ML-r²SCAN+rVV10 predicts that C3H10CdI2O2Se (space group Pna21, No. 33) has a hole mass (along c) of 2.55 m_e.
ML-DFT (r2SCAN) predicts that Ca6N3Br2Cl (space group P-3m1, No. 164) has a hole mass (along c) of 28.2 m_e.
ML-DFT (r2SCAN) gives AgCo2PS4 (space group Pmn21, No. 31) a hole mass (along c) of 2.42 m_e.
ML-r²SCAN+rVV10 gives GdTe18Ir2I6Br3 (space group P2, No. 3) a hole mass (along c) of 1.52 m_e.
ML-r²SCAN+rVV10 gives C2H6Br3CsSe (space group Pnma, No. 62) a hole mass (along c) of 4.9 m_e.
ML-DFT (r2SCAN) predicts that Lu7LaO12 (space group I212121, No. 24) has a hole mass (along c) of 4.9 m_e.
ML-r²SCAN+rVV10 gives Fr3Ru2Cl9 (space group P63/mmc, No. 194) a hole mass (along c) of 10.1 m_e.
ML-DFT (r2SCAN) gives HgCdSe2 (space group I-4, No. 82) a hole mass (along c) of 0.62 m_e.
ML-r²SCAN+rVV10 gives SrSn2S4 (space group Pnma) a hole mass (along c) of 2.00 m_e.
ML-DFT (r2SCAN) gives beryllium arsenide (space group R-3c, No. 167) a hole mass (along c) of 0.42 m_e.
ML-DFT (r2SCAN) gives Rb2Si4O9 (space group P63/m, No. 176) a hole mass (along c) of 1.48 m_e.
ML-r²SCAN+rVV10 predicts that K2TlI5 (space group I4mm, No. 107) has a hole mass (along c) of 2.25 m_e.
ML-DFT (r2SCAN) predicts that CdLa2PtO5 (space group P4/mbm) has a hole mass (along c) of 1.78 m_e.
ML-DFT (r2SCAN) predicts that CaBiAlO4 (space group Cmcm, No. 63) has a hole mass (along c) of 0.63 m_e.
ML-r²SCAN+U predicts that Ti3Ni3Ge3Te3O22 (space group P1, No. 1) has a hole mass (along c) of 9.8 m_e.
ML-r²SCAN+rVV10 gives Zn2ZrS4 (space group I-4) a hole mass (along c) of 1.50 m_e.